Surrogate-model predictions

ML-HSE06 predicts that bromine migration by the interstitial mechanism in ZnSe (space group F-43m) (zinc-blende, charge -1) has an energy barrier for diffusion (excluding formation) of 0.75 eV.

ML-predicted r2SCAN predicts that interstitial I [+1] in MgO (space group Fm-3m) (rock-salt) has a migration barrier of 1.84 eV.

ML-predicted HSE06 gives Ca substituting for Si directly beside a single Si vacancy in α-quartz SiO2 (remark: shallow levels aren't counted) a position of the -3/-4 level above the VBM of 6.21 eV.

ML-estimated HSE06 predicts that the Be_Al-S_O complex in α-Al2O3 (space group R-3c) has a complex binding energy for total charge +5 of 3.13 eV.